Rough figures, taken from calculations and perturbed at random.

When the Ga-doped a-Ti₀.₅₀Si₀.₅₀/Si contact (wide sample 9, dopant on Si site 5 in plane 1, coordination: 2 Ti + 3 Si) is treated with approximate r2SCAN (VASP, unrelaxed), the Φ_Bn shift is -0.05 eV.
Within approximate DFT-HSE06, the solute partitioning energy from silicon into Si₀.₅Ge₀.₅ for Na_i at the Si₀.₅Ge₀.₅/Si(111) heterointerface (2D concentration of 1.95×10¹⁴ atoms per cm²) (remark: the alloy is an ordered stand-in) comes to about -0.31 eV.
Within the approximate DFT-HSE06 approximation, the E_b (neutral pair from neutral constituents, energy released on pairing) for K on Sn's site next to K on Sn's site in α-SnO (P4/nmm) takes the value -0.56 eV.
Note that the approximate r2SCAN+rVV10 with HSE06 band edges conduction band offset E_c(LaRhO₃) − E_c(Si₃N₄) for a perovskite LaRhO₃(001)/hexagonal Si₃N₄(101̄0) stack is about -3.1 eV.
We report the approximate DFT-r2SCAN ε(1+/0) − E_v for the As_{C}–Be_{C} complex in C (Fd3̄m) as 1.2 eV.
With exchange and correlation described by approximate HSE06 + spin-orbit coupling, the Φ_Bn shift for Al for Ge in the film (site 17, with 5 Ti, 1 Ge and 3 Si as neighbours) at a contact of amorphous Ti0.50(Si,Ge)0.50 on Si0.5Ge0.5, wide sample 3 is about 0.14 eV.
Next is the Ba_{Hf}–Si_{Hf} complex in monoclinic HfO₂ (P2₁/c) (remark: the host may rearrange around Ba_Hf–Si_Hf(0)), where approximate DFT-r2SCAN puts the ε(0/2-) − E_v at about 1.08 eV.
